Rough figures, taken from calculations and perturbed at random

At the approximate HSE06 level, the Ti_Al-Zn_Al pair in alpha-Al2O3 shows a binding energy of the +2 complex of 0.2 eV. At the approximate HSE06 level, Mn_int carrying total charge +2 in zinc-blende ZnTe (unpaired electrons: 5) shows a migration barrier (in all three dimensions) of 0.49 eV. At the approximate HSE06 level, a Sn atom occupying a Ga site beside Sn in place of one Ga atom in α-GaN shows a transition level above valence band (+2/+1) of 3.19 eV. According to approximate HSE06, a C atom occupying a B site next to an extra, interstitial H atom in c-BN has a transition level above valence band (+2/+1) of 2.02 eV.